Estimated by a model fitted to DFT

At the estimated HSE06 level, the Mg_Al-Mn_i complex in wurtzite AlN shows a binding energy (attraction positive) for Mg_Al(-1) + Mn_i(0) → Mg_Al–Mn_i(-1) of 0.31 eV.